Estimates from a network trained on simulations.

Calculations on Ti2NiGa3 [Cm] with ML-DFT-r2SCAN yield a K/G of 1.9.

Calculations on RbK2Cu3P2 [R-3m] with ML-DFT-r2SCAN yield a K/G of 2.0.

Calculations on Ca3Al2SbO9 [P-3m1] with ML-DFT-r2SCAN yield a K/G of 1.7.

With ML-DFT-r2SCAN, we obtain for tetragonal HfTaPd [P4/nmm, #129] a K/G of 2.6.